A fitted model's guesses for real and hypothetical materials.

## indium (space group No. 139), bismuth dissolved at low concentration
ML-r2SCAN results
heat of solution from its element: 0.36 eV

## amorphous Ta46Si33Al21 oxynitride with 16% N
an ML model of a learned potential results
density: 4.97 g/cm³

## Mg3Pb8C15O4 (space group I4/m)
ML-r2SCAN results
formation energy: -0.34 eV/atom

## Cd1 S4 Zn2 (space group No. 91)
ML-r²SCAN+U results
remark: without LO-TO splitting
highest zone-center phonon: 415 cm-1

## Ag12 Cu3 Mg2 Sr2 (space group No. 166)
ML-r2SCAN results
predicted band gap: 0.00 eV

## ZnO-SiO2-CaO glass (30 mol% SiO2 and 21 mol% CaO, balance ZnO)
ML-r²SCAN+rVV10 results
remark: a learned potential made the glass
Young's modulus: 78 GPa

## Br12 Cs1 K3 Tl4 (space group No. 14), (10-2) slab, from the bulk band edges
ML-HSE06 results
ionization potential: 6.34 eV

## Ca4 Sb2 Se1 (space group No. 139)
ML-r²SCAN+rVV10 results
hole mass: 0.51 m_e